Estimates from a network trained on simulations

glassy Te0.57Ge0.34Se0.09 by ML-r²SCAN+D3 (remark: a learned potential made the glass) -> ΔEf 0.03 eV per atom
glassy Se0.78As0.22 by ML-r²SCAN+D3 (remark: a learned potential made the glass) -> ΔEf 0.04 eV per atom
glassy silicon yttrium oxynitride (Si0.8Y0.2O1.577N0.215) by ML-DFT (r2SCAN) (remark: a learned potential made the glass) -> ΔEf -2.82 eV per atom
glassy Se0.88Sb0.12 by ML-r²SCAN+D3 (remark: a learned potential made the glass) -> ΔEf 0.04 eV per atom
glassy Ga0.55Mg0.45Ox by ML-DFT (r2SCAN) (remark: a learned potential made the glass) -> ΔEf -2.46 eV per atom
amorphous As36Se45Sb19 by ML-r²SCAN+D3 (remark: a learned potential made the glass) -> ΔEf -0.05 eV per atom
glassy silicon magnesium oxynitride (Si0.55Mg0.45O1.415N0.09) by ML-DFT (r2SCAN) (remark: a learned potential made the glass) -> ΔEf -2.80 eV per atom
glassy Te0.54Ge0.23Si0.14Se0.09 by ML-r²SCAN+D3 (remark: a learned potential made the glass) -> ΔEf 0.01 eV per atom
glassy Te0.43Se0.24Ge0.22S0.11 by ML-r²SCAN+D3 (remark: a learned potential made the glass) -> ΔEf -0.05 eV per atom
glassy Se0.5Ge0.26Si0.19As0.05 by ML-r²SCAN+D3 (remark: a learned potential made the glass) -> ΔEf -0.17 eV per atom
glassy Pb0.46Te0.43As0.11 by ML-r²SCAN+D3 (remark: a learned potential made the glass) -> ΔEf -0.29 eV per atom
glassy tantalum silicon oxynitride (Ta0.6Si0.4O1.759N0.36) by ML-DFT (r2SCAN) (remark: a learned potential made the glass) -> ΔEf -2.55 eV per atom